Rough figures, taken from calculations and perturbed at random

β-Ga2O3 (C2/m), F on O's site next to Ti on Ga's site
functional: approximate HSE06
binding energy (neutral defects, isolated defects minus complex): -0.16 eV

α-Al2O3 (R-3c), Al-site Mg adjacent to O-site Cl (Mg_Al–Cl_O)
functional: approximate HSE06
binding energy (Fermi energy at the valence band edge, isolated defects minus complex): 1.13 eV

low quartz (SiO2), K at an interstitial site adjacent to Si-site B (K_i–B_Si)
functional: approximate HSE06
binding energy (neutral defects, isolated defects minus complex): 6.57 eV

monoclinic ZrO2 (P21/c), Ta on Zr's site next to Y on Zr's site
functional: approximate HSE06
binding energy ((Ta_Zr-Y_Zr)^{-} formed from Ta_Zr^{0} + Y_Zr^{-}, isolated defects minus complex): -0.04 eV

m-HfO2, O-site S adjacent to Hf-site La (S_O–La_Hf)
functional: approximate HSE06
remark: the host may rearrange around La_Hf–S_O(+7); La_Hf–S_O(+7) may not be converged; the host may rearrange around La_Hf(+1); the host may rearrange around S_O(+6); S_O(+6) may not be converged; a level of La_Hf–S_O may be missing
binding energy ((La_Hf-S_O)^{7+} formed from La_Hf^{+} + S_O^{6+}, isolated defects minus complex): 1.01 eV

Ge, H at an interstitial site adjacent to a substitutional P atom (H_i–P_Ge)
functional: approximate HSE06
binding energy ((P_Ge-H_i)^{0} formed from P_Ge^{+} + H_i^{-}, isolated defects minus complex): 0.78 eV

InP (indium phosphide), P antisite on the In site adjacent to P-site N (P_In–N_P)
functional: approximate HSE06
binding energy (neutral defects, isolated defects minus complex): 0.35 eV

4H-SiC, Si monovacancy adjacent to C-site B (V_Si–B_C)
functional: approximate HSE06
remark: B_C–v_Si(-2) can rearrange into a lower defect; B_C–v_Si can rearrange into a lower defect; v_Si can rearrange into a lower defect
binding energy ((B_C-V_Si)^{2-} formed from B_C^{-} + V_Si^{-}, isolated defects minus complex): 0.26 eV

AlAs (aluminum arsenide), Al monovacancy adjacent to As-site O (V_Al–O_As)
functional: approximate HSE06
remark: v_Al can rearrange into a lower defect
binding energy ((O_As-V_Al)^{0} formed from O_As^{+} + V_Al^{-}, isolated defects minus complex): 1.62 eV

ordered Hf0.5Zr0.5O2 (Pc), O monovacancy adjacent to O-site F (V_O–F_O), ordered alloy
functional: approximate HSE06
binding energy (Fermi energy at the conduction band edge, isolated defects minus complex): 0.76 eV

anatase TiO2 (I41/amd), Al on Ti's site next to Y on Ti's site
functional: approximate HSE06
remark: the host may rearrange around Y_Ti(+1)
binding energy ((Al_Ti-Y_Ti)^{0} formed from Al_Ti^{-} + Y_Ti^{+}, isolated defects minus complex): 0.81 eV

hexagonal La2O3, La monovacancy adjacent to O-site N (V_La–N_O)
functional: approximate HSE06
remark: the host may rearrange around N_O–v_La(0); the host may rearrange around v_La(0)
binding energy (neutral defects, isolated defects minus complex): 4.19 eV

bixbyite In2O3 (Ia-3), F on O's site next to Sn on In's site
functional: approximate HSE06
binding energy ((F_O-Sn_In)^{2+} formed from F_O^{+} + Sn_In^{+}, isolated defects minus complex): -0.45 eV

rutile GeO2 (P42/mnm), F on O's site next to Ga on Ge's site
functional: approximate HSE06
binding energy (neutral defects, isolated defects minus complex): 3.99 eV

rutile SnO2 (P42/mnm), Sn-site Nb adjacent to O-site N (Nb_Sn–N_O)
functional: approximate HSE06
binding energy ((N_O-Nb_Sn)^{0} formed from N_O^{-} + Nb_Sn^{+}, isolated defects minus complex): 0.95 eV

cubic diamond (C), substitutional S atom adjacent to a substitutional O atom (S_C–O_C)
functional: approximate HSE06
remark: O_C–S_C(-1) has rearranged away from the named sites
binding energy ((O_C-S_C)^{-} formed from O_C^{-} + S_C^{0}, isolated defects minus complex): 6.43 eV

hexagonal BN, H at an interstitial site adjacent to B-site Si (H_i–Si_B)
functional: approximate HSE06
binding energy (neutral defects, isolated defects minus complex): 3.66 eV

InGaZnO4 (indium gallium zinc oxide) (P2/m), In-site W adjacent to O-site F (W_In–F_O), ordered alloy
functional: approximate HSE06
binding energy ((F_O-W_In)^{3+} formed from F_O^{+} + W_In^{2+}, isolated defects minus complex): -0.09 eV

Si, Si self-interstitial adjacent to a substitutional Sb atom (Si_i–Sb_Si)
functional: approximate HSE06
binding energy ((Sb_Si-Si_i)^{2+} formed from Sb_Si^{+} + Si_i^{+}, isolated defects minus complex): -0.55 eV

GaAs (gallium arsenide), As-site Se adjacent to As-site S (Se_As–S_As)
functional: approximate HSE06
remark: the host may rearrange around S_As–Se_As(0)
binding energy (neutral defects, isolated defects minus complex): 0.23 eV

sinoite (Si2N2O), N monovacancy adjacent to an O antisite on the N site (V_N–O_N)
functional: approximate HSE06
remark: v_N can rearrange into a lower defect
binding energy ((O_N-V_N)^{2+} formed from O_N^{+} + V_N^{+}, isolated defects minus complex): -0.55 eV

beta-Si3N4 (P63/m), O at an interstitial site adjacent to Si-site C (O_i–C_Si)
functional: approximate HSE06
remark: C_Si–O_i(0) can rearrange into a lower defect; C_Si–O_i can rearrange into a lower defect
binding energy (neutral defects, isolated defects minus complex): 1.42 eV

wurtzite GaN (P63mc), Be on Ga's site next to interstitial F
functional: approximate HSE06
remark: Be_Ga–F_i can rearrange into a lower defect; F_i can rearrange into a lower defect
binding energy (neutral defects, isolated defects minus complex): 2.14 eV

2H-WSe2, Se monovacancy adjacent to Se-site Cl (V_Se–Cl_Se)
functional: approximate HSE06
binding energy (neutral defects, isolated defects minus complex): 0.81 eV

α-SnO (P4/nmm), F on O's site next to In on Sn's site
functional: approximate HSE06
binding energy (Fermi energy at the conduction band edge, isolated defects minus complex): 0.49 eV

2H-MoS2, S-site P adjacent to S-site Cl (P_S–Cl_S)
functional: approximate HSE06
binding energy ((Cl_S-P_S)^{0} formed from Cl_S^{+} + P_S^{-}, isolated defects minus complex): 0.36 eV

AlN (aluminum nitride), Al-site Ti adjacent to Al-site Hf (Ti_Al–Hf_Al)
functional: approximate HSE06
binding energy ((Hf_Al-Ti_Al)^{+} formed from Hf_Al^{+} + Ti_Al^{0}, isolated defects minus complex): 0.27 eV

cubic BAs (F-43m), Be on B's site next to Si on As's site
functional: approximate HSE06
binding energy ((Be_B-Si_As)^{-} formed from Be_B^{-} + Si_As^{-} + h⁺, isolated defects minus complex): -0.55 eV

CdTe (cadmium telluride), Te-site P adjacent to Cd-site Ag (P_Te–Ag_Cd)
functional: approximate HSE06
remark: the host may rearrange around Ag_Cd–P_Te(0); the host may rearrange around P_Te(+1)
binding energy ((Ag_Cd-P_Te)^{0} formed from Ag_Cd^{-} + P_Te^{+}, isolated defects minus complex): 0.08 eV

alpha-CaF2, fluorine divacancy (V_F–V_F)
functional: approximate HSE06
binding energy ((V_F-V_F)^{2+} formed from V_F^{+} + V_F^{+}, isolated defects minus complex): -0.96 eV

2H-WS2, W-site Nb adjacent to S-site C (Nb_W–C_S)
functional: approximate HSE06
binding energy ((C_S-Nb_W)^{-} formed from C_S^{0} + Nb_W^{-}, isolated defects minus complex): -0.28 eV